# Predictions of a model fitted to DFT for materials that may not exist (not simulated directly)

According to ML-r2SCAN, orthorhombic In1 Sr1 Zn10 (space group Pmmm) has a reflectance (650 nm) of 73 %.